# Neural-network predictions for real and hypothetical materials (not calculations)

BiRb₂IO₆ (Fm3̄m, No. 225) by ML-r2SCAN+SOC => conduction-band spin-splitting constant α 0.0000 eV Å
K2ThPb3O9 (P63/m) by ML-r2SCAN+SOC => conduction-band spin-splitting constant α 0.0000 eV Å
Ge₂As₂S₇ (Pc, No. 7) by ML-r2SCAN+SOC => conduction-band spin-splitting constant α 0.1150 eV Å
Ge₃SiH₄ (P3m1, No. 156) by ML-r2SCAN+SOC => conduction-band spin-splitting constant α 0.1572 eV Å
ScSr₂O₃Cl (P4/nmm, No. 129) by ML-r2SCAN+SOC => conduction-band spin-splitting constant α 0.0000 eV Å
SrMgPbPt₂O₈ (P1̄, No. 2) by ML-r2SCAN+SOC => conduction-band spin-splitting constant α 0.0000 eV Å
CaTcO4I (C2/m) by ML-r2SCAN+SOC => conduction-band spin-splitting constant α 0.0000 eV Å
CaBaSe₂ (Cm, No. 8) by ML-r2SCAN+SOC => conduction-band spin-splitting constant α 0.0676 eV Å
ZnAu2GeS4 (I222) by ML-r2SCAN+SOC => conduction-band spin-splitting constant α 0.2161 eV Å
caesium metaborate (R3̄c, No. 167) by ML-r2SCAN+SOC => conduction-band spin-splitting constant α 0.0000 eV Å
Gd(TeO3)F (P21/m) by ML-r2SCAN+SOC => conduction-band spin-splitting constant α 0.0000 eV Å
ThFr₂At₆ (Fm3̄m, No. 225) by ML-r2SCAN+SOC => conduction-band spin-splitting constant α 0.0000 eV Å
Sr₄GeAsC₂N₄O (R3m, No. 160) by ML-r2SCAN+SOC => conduction-band spin-splitting constant α 0.0648 eV Å
Se₄H₁₄P₂O₁₀Te₂V₂ (P2₁/c, No. 14) by ML-r2SCAN+SOC => conduction-band spin-splitting constant α 0.0000 eV Å
CsAg2VO4 (I-42d) by ML-r2SCAN+SOC => conduction-band spin-splitting constant α 0.0530 eV Å
YAs₃O₉ (P2₁/m, No. 11) by ML-r2SCAN+SOC => conduction-band spin-splitting constant α 0.0000 eV Å
SnAu₂K₄As (Amm2, No. 38) by ML-r2SCAN+SOC => conduction-band spin-splitting constant α 0.2169 eV Å
NbTiSc₄Lu₃O₁₅ (C2/c, No. 15) by ML-r2SCAN+SOC => conduction-band spin-splitting constant α 0.0000 eV Å
C₂₈F₃₆S₂ (P1̄, No. 2) by ML-r2SCAN+SOC => conduction-band spin-splitting constant α 0.0000 eV Å
Cs2(OH)I (P21/m) by ML-r2SCAN+SOC => conduction-band spin-splitting constant α 0.0000 eV Å
ZrK₂As₂O₆ (P3̄m1, No. 164) by ML-r2SCAN+SOC => conduction-band spin-splitting constant α 0.0000 eV Å
Ca2ZnAs2 (Pnma) by ML-r2SCAN+SOC => conduction-band spin-splitting constant α 0.0000 eV Å
TiAg₂TeO₆ (Fm3̄m, No. 225) by ML-r2SCAN+SOC => conduction-band spin-splitting constant α 0.0000 eV Å
Cu₃LaTe₃ (R3̄, No. 148) by ML-r2SCAN+SOC => conduction-band spin-splitting constant α 0.0000 eV Å